Surrogate-model predictions for possibly hypothetical materials:

CsGeTaS<sub>5</sub> in P4/mnc
functional: ML-HSE06
electronic permittivity: 5.03